## PGeTe3 (R-3), (10-14) surface
ML-r2SCAN+rVV10 results
estimated surface electronic gap: 0.4 eV

## LaS2 (C2/m), (001) surface
ML-r²SCAN results
estimated surface electronic gap: 2.0 eV

## BaTeO4 (P21/c), (001) surface
ML-r²SCAN results
estimated surface electronic gap: 3.1 eV

## CuCa9O10 (C2/m), (113) surface
ML-r²SCAN results
estimated surface electronic gap: 0.8 eV

## CaTe (P3221), (10-10) surface
ML-r2SCAN+rVV10 results
estimated surface electronic gap: 1.8 eV

## Ra2HfTiO6 (radium hafnium titanium oxide) (Fm-3m), (311) surface
ML-r²SCAN results
estimated surface electronic gap: 2.6 eV

## Cu2CdSiS4 (Pmn21), (010) surface
ML-r²SCAN results
estimated surface electronic gap: 1.4 eV

## Ni(OH)I (Pnma), (101) surface
ML-r2SCAN+U+rVV10 results
estimated surface electronic gap: 1.4 eV

## Al2SeSb2 (I41md), (110) surface
ML-r2SCAN+rVV10 results
estimated surface electronic gap: 0.8 eV

## Al2InAg3Sn12Se24 (P1), (10-1) surface
ML-r2SCAN+rVV10 results
estimated surface electronic gap: 0.5 eV

## Zn2MoO5 (zinc molybdenum oxide) (C2), (11-1) surface
ML-r²SCAN results
estimated surface electronic gap: 2.4 eV

## ZnCN2 (I-42d), (213) surface
ML-r²SCAN results
estimated surface electronic gap: 2.7 eV